Machine-learning estimates, not calculations

compound; symmetry; case; method; result
indium gallium zinc oxide; P2/m, No. 10; complex of a Cd atom occupying a Zn lattice site and antisite Zn on the Ga sublattice, ordered arrangement of the alloy atoms; ML-HSE06; pair binding energy for E_F = E_v + E_g/2 (energy released on pairing) 0.03 eV
h-boron nitride; P6_3/mmc, No. 194; complex of a Ba atom occupying a B lattice site and a C atom occupying a N lattice site; estimated HSE06; pair binding energy for neutral pair from neutral constituents (energy released on pairing) 1.7 eV